CuS$_6$V$_3$ (P-1) was studied in ML-r2SCAN meta-GGA, where its C$_{12}$ equals 39 GPa.
Within ML-r2SCAN meta-GGA, N$_2$O$_3$Si$_3$ (Cc) is found to have a B/G of 1.41.
Cu$_3$K$_2$LaS$_4$ (P1) was studied in ML-r2SCANh, where its estimated smallest direct band-gap energy E$_g$,dir equals 2.21 eV.
Within ML-r2SCAN meta-GGA, O$_2$Sb$_2$Se$_3$Sr$_2$ (C2/m) is found to have a m$_h$* (∥ c) of 0.56 m₀.
GdPSSe$_3$ (P-1) (for T = 300 K) was studied in ML-r2SCAN+rVV10, where its median heat-carrier MFP equals 25.3 nm.
MgAuO2 (Cmmm) was studied in ML-r2SCAN meta-GGA, where its DOS at the Fermi level (SOC included) equals 0.090 per eV per atom.
Al$_2$Au$_2$LaZr (P-3m1) was studied in ML-r2SCAN meta-GGA, where its ε$_2$^inter(1.5 eV) equals 19.3.
BCuGe (Ima2) was studied in ML-r2SCAN meta-GGA, where its root mean square (RMS) electron velocity on the Fermi surface equals 8.3 ×10⁵ m/s.